At the ML-HSE06 with spin–orbit coupling level, Zn0.0625Cd0.9375Te/Hg0.3125Mg0.6875Se0.3125Te0.6875 on Zn0.1875Cd0.8125Te(001) (remark: this method failed a lab check) shows a conduction-band edge of Hg₀.₃₁₂₅Mg₀.₆₈₇₅Se₀.₃₁₂₅Te₀.₆₈₇₅ above that of Zn₀.₀₆₂₅Cd₀.₉₃₇₅Te of -0.11 eV.
At the ML-HSE06 with spin–orbit coupling level, the In₀.₁₈₇₅Ga₀.₈₁₂₅Sb/Al₀.₈₇₅Ga₀.₁₂₅Sb heterojunction, pseudomorphic on GaSb(001) (remark: this method failed a lab check) shows a conduction-band edge of Al₀.₈₇₅Ga₀.₁₂₅Sb above that of In₀.₁₈₇₅Ga₀.₈₁₂₅Sb of 0.53 eV.
At the ML-HSE06 with spin–orbit coupling level, the In₀.₈₇₅Ga₀.₁₂₅As/In₀.₁₈₇₅Al₀.₈₁₂₅As heterojunction, pseudomorphic on InP(001) (remark: this method failed a lab check) shows a conduction-band edge of In₀.₁₈₇₅Al₀.₈₁₂₅As above that of In₀.₈₇₅Ga₀.₁₂₅As of 0.93 eV.
According to ML-HSE06 with spin–orbit coupling, the In₀.₂₅Ga₀.₇₅As₀.₁₂₅Sb₀.₈₇₅/ZnTe heterojunction, pseudomorphic on InP(001) (remark: this method failed a lab check) has a conduction-band edge of ZnTe above that of In₀.₂₅Ga₀.₇₅As₀.₁₂₅Sb₀.₈₇₅ of 0.73 eV.
At the ML-HSE06 with spin–orbit coupling level, the GaSb/In₀.₅₆₂₅Al₀.₄₃₇₅As heterojunction, pseudomorphic on InAs(001) (remark: this method failed a lab check) shows a conduction-band edge of In₀.₅₆₂₅Al₀.₄₃₇₅As above that of GaSb of -0.39 eV.
At the ML-HSE06 with spin–orbit coupling level, In0.125Al0.875P/ZnS on Al0.0625Ga0.9375As(001) (remark: this method failed a lab check) shows a conduction-band edge of ZnS above that of In₀.₁₂₅Al₀.₈₇₅P of 0.23 eV.
According to ML-HSE06 with spin–orbit coupling, the Zn₀.₄₃₇₅Cd₀.₅₆₂₅Se/Zn₀.₂₅Cd₀.₁₂₅Mg₀.₆₂₅Se heterojunction, pseudomorphic on In₀.₆₂₅Ga₀.₃₇₅P(110) (remark: this method failed a lab check) has a conduction-band edge of Zn₀.₂₅Cd₀.₁₂₅Mg₀.₆₂₅Se above that of Zn₀.₄₃₇₅Cd₀.₅₆₂₅Se of 0.63 eV.
At the ML-HSE06 with spin–orbit coupling level, the ZnS₀.₆₂₅Te₀.₃₇₅/In₀.₀₆₂₅Ga₀.₉₃₇₅As heterojunction, pseudomorphic on GaAs(001) (remark: this method failed a lab check) shows a conduction-band edge of In₀.₀₆₂₅Ga₀.₉₃₇₅As above that of ZnS₀.₆₂₅Te₀.₃₇₅ of -0.36 eV.
At the ML-HSE06 with spin–orbit coupling level, the AlAs₀.₉₃₇₅Sb₀.₀₆₂₅/AlSb heterojunction, pseudomorphic on In₀.₂₈Al₀.₇₂As(001) (remark: this method failed a lab check) shows a conduction-band edge of AlSb above that of AlAs₀.₉₃₇₅Sb₀.₀₆₂₅ of 0.11 eV.
According to ML-HSE06 with spin–orbit coupling, AlSb/In0.4375Ga0.5625As0.5Sb0.5 on GaSb(001) (remark: this method failed a lab check) has a conduction-band edge of In₀.₄₃₇₅Ga₀.₅₆₂₅As₀.₅Sb₀.₅ above that of AlSb of -0.99 eV.
At the ML-HSE06 with spin–orbit coupling level, the AlP/ZnS₀.₄₃₇₅Te₀.₅₆₂₅ heterojunction, pseudomorphic on GaAs(001) (remark: this method failed a lab check) shows a conduction-band edge of ZnS₀.₄₃₇₅Te₀.₅₆₂₅ above that of AlP of 0.65 eV.
At the ML-HSE06 with spin–orbit coupling level, the Al₀.₄₃₇₅Ga₀.₅₆₂₅Sb/Al₀.₃₇₅Ga₀.₆₂₅Sb heterojunction, pseudomorphic on InP(001) (remark: this method failed a lab check) shows a conduction-band edge of Al₀.₃₇₅Ga₀.₆₂₅Sb above that of Al₀.₄₃₇₅Ga₀.₅₆₂₅Sb of -0.01 eV.
At the ML-HSE06 with spin–orbit coupling level, the GaAs₀.₅₆₂₅P₀.₄₃₇₅/AlAs₀.₀₆₂₅P₀.₉₃₇₅ heterojunction, pseudomorphic on GaP(001) (remark: this method failed a lab check) shows a conduction-band edge of AlAs₀.₀₆₂₅P₀.₉₃₇₅ above that of GaAs₀.₅₆₂₅P₀.₄₃₇₅ of -0.62 eV.
At the ML-HSE06 with spin–orbit coupling level, the Zn₀.₈₁₂₅Cd₀.₁₈₇₅S₀.₀₆₂₅Se₀.₉₃₇₅/GaP₀.₇₅Sb₀.₂₅ heterojunction, pseudomorphic on GaAs(001) (remark: this method failed a lab check) shows a conduction-band edge of GaP₀.₇₅Sb₀.₂₅ above that of Zn₀.₈₁₂₅Cd₀.₁₈₇₅S₀.₀₆₂₅Se₀.₉₃₇₅ of 0.34 eV.
According to ML-HSE06 with spin–orbit coupling, the AlAs₀.₀₆₂₅Sb₀.₉₃₇₅/GaAs₀.₈₇₅Sb₀.₁₂₅ heterojunction, pseudomorphic on AlSb(110) (remark: this method failed a lab check) has a conduction-band edge of GaAs₀.₈₇₅Sb₀.₁₂₅ above that of AlAs₀.₀₆₂₅Sb₀.₉₃₇₅ of -1.48 eV.
At the ML-HSE06 with spin–orbit coupling level, the Zn₀.₃₁₂₅Cd₀.₆₈₇₅Se/In₀.₅Al₀.₂₅Ga₀.₂₅As heterojunction, pseudomorphic on In₀.₅₆₂₅Ga₀.₄₃₇₅As₀.₈₁₂₅Sb₀.₁₈₇₅(001) (remark: this method failed a lab check) shows a conduction-band edge of In₀.₅Al₀.₂₅Ga₀.₂₅As above that of Zn₀.₃₁₂₅Cd₀.₆₈₇₅Se of 0.06 eV.
According to ML-HSE06 with spin–orbit coupling, GaAs0.1875Sb0.8125/In0.625Al0.375As0.25P0.75 on InP(001) (remark: this method failed a lab check) has a conduction-band edge of In₀.₆₂₅Al₀.₃₇₅As₀.₂₅P₀.₇₅ above that of GaAs₀.₁₈₇₅Sb₀.₈₁₂₅ of -0.02 eV.
According to ML-HSE06 with spin–orbit coupling, In0.6875Al0.3125P/In0.5Al0.25Ga0.25P on GaAs0.9375P0.0625(001) (remark: this method failed a lab check) has a conduction-band edge of In₀.₅Al₀.₂₅Ga₀.₂₅P above that of In₀.₆₈₇₅Al₀.₃₁₂₅P of 0.02 eV.
According to ML-HSE06 with spin–orbit coupling, In0.1875Al0.8125As0.9375P0.0625/In0.0625Al0.0625Ga0.875P on GaAs(001) (remark: this method failed a lab check) has a conduction-band edge of In₀.₀₆₂₅Al₀.₀₆₂₅Ga₀.₈₇₅P above that of In₀.₁₈₇₅Al₀.₈₁₂₅As₀.₉₃₇₅P₀.₀₆₂₅ of -0.09 eV.
According to ML-HSE06 with spin–orbit coupling, the In₀.₂₅Al₀.₂₅Ga₀.₅As/Ge heterojunction, pseudomorphic on GaAs(001) (remark: this method failed a lab check) has a conduction-band edge of Ge above that of In₀.₂₅Al₀.₂₅Ga₀.₅As of -0.04 eV.
At the ML-HSE06 with spin–orbit coupling level, GaAs0.375P0.625/In0.0625Al0.875Ga0.0625As on GaP(001) (remark: this method failed a lab check) shows a conduction-band edge of In₀.₀₆₂₅Al₀.₈₇₅Ga₀.₀₆₂₅As above that of GaAs₀.₃₇₅P₀.₆₂₅ of -0.49 eV.
According to ML-HSE06 with spin–orbit coupling, the InAs₀.₁₂₅P₀.₈₇₅/AlSb heterojunction, pseudomorphic on In₀.₂₅Ga₀.₇₅As(001) (remark: this method failed a lab check) has a conduction-band edge of AlSb above that of InAs₀.₁₂₅P₀.₈₇₅ of 0.43 eV.
According to ML-HSE06 with spin–orbit coupling, In0.25Ga0.75As/InAs0.375P0.625 on GaAs(001) (remark: this method failed a lab check) has a conduction-band edge of InAs₀.₃₇₅P₀.₆₂₅ above that of In₀.₂₅Ga₀.₇₅As of -0.07 eV.
At the ML-HSE06 with spin–orbit coupling level, the In₀.₀₆₂₅Ga₀.₉₃₇₅As₀.₈₁₂₅P₀.₁₈₇₅/GaAs₀.₈₁₂₅Sb₀.₁₈₇₅ heterojunction, pseudomorphic on GaAs(001) (remark: this method failed a lab check) shows a conduction-band edge of GaAs₀.₈₁₂₅Sb₀.₁₈₇₅ above that of In₀.₀₆₂₅Ga₀.₉₃₇₅As₀.₈₁₂₅P₀.₁₈₇₅ of -0.03 eV.
According to ML-HSE06 with spin–orbit coupling, the In₀.₃₇₅Al₀.₆₂₅Sb/In₀.₇₅Ga₀.₂₅As₀.₅₆₂₅Sb₀.₄₃₇₅ heterojunction, pseudomorphic on InP(001) (remark: this method failed a lab check) has a conduction-band edge of In₀.₇₅Ga₀.₂₅As₀.₅₆₂₅Sb₀.₄₃₇₅ above that of In₀.₃₇₅Al₀.₆₂₅Sb of -0.73 eV.
According to ML-HSE06 with spin–orbit coupling, the InAs/HgS₀.₂₅O₀.₇₅ heterojunction, pseudomorphic on InP(001) (remark: this method failed a lab check) has a conduction-band edge of HgS₀.₂₅O₀.₇₅ above that of InAs of -0.22 eV.
According to ML-HSE06 with spin–orbit coupling, the In₀.₅Ga₀.₅As/In₀.₃₁₂₅Al₀.₃₇₅Ga₀.₃₁₂₅As heterojunction, pseudomorphic on GaAs(001) (remark: this method failed a lab check) has a conduction-band edge of In₀.₃₁₂₅Al₀.₃₇₅Ga₀.₃₁₂₅As above that of In₀.₅Ga₀.₅As of 0.43 eV.
At the ML-HSE06 with spin–orbit coupling level, the In₀.₁₈₇₅Ga₀.₈₁₂₅As₀.₁₈₇₅P₀.₈₁₂₅/In₀.₃₁₂₅Al₀.₂₅Ga₀.₄₃₇₅As₀.₁₈₇₅P₀.₈₁₂₅ heterojunction, pseudomorphic on AlP(001) (remark: this method failed a lab check) shows a conduction-band edge of In₀.₃₁₂₅Al₀.₂₅Ga₀.₄₃₇₅As₀.₁₈₇₅P₀.₈₁₂₅ above that of In₀.₁₈₇₅Ga₀.₈₁₂₅As₀.₁₈₇₅P₀.₈₁₂₅ of -0.17 eV.
According to ML-HSE06 with spin–orbit coupling, GaAs/GaAs0.5P0.5 on In0.5625Ga0.4375P(001) (remark: this method failed a lab check) has a conduction-band edge of GaAs₀.₅P₀.₅ above that of GaAs of 0.27 eV.
At the ML-HSE06 with spin–orbit coupling level, MgS0.3125Te0.6875/In0.4375Al0.5625As0.75Sb0.25 on GaSb(001) (remark: this method failed a lab check) shows a conduction-band edge of In₀.₄₃₇₅Al₀.₅₆₂₅As₀.₇₅Sb₀.₂₅ above that of MgS₀.₃₁₂₅Te₀.₆₈₇₅ of -0.77 eV.
According to ML-HSE06 with spin–orbit coupling, the In₀.₃₇₅Ga₀.₆₂₅As/AlAs heterojunction, pseudomorphic on In₀.₂₅Ga₀.₇₅P(001) (remark: this method failed a lab check) has a conduction-band edge of AlAs above that of In₀.₃₇₅Ga₀.₆₂₅As of 0.21 eV.
At the ML-HSE06 with spin–orbit coupling level, the ZnS₀.₉₃₇₅Te₀.₀₆₂₅/GaAs heterojunction, pseudomorphic on Hg₀.₁₈₇₅Zn₀.₈₁₂₅S(001) (remark: this method failed a lab check) shows a conduction-band edge of GaAs above that of ZnS₀.₉₃₇₅Te₀.₀₆₂₅ of -0.11 eV.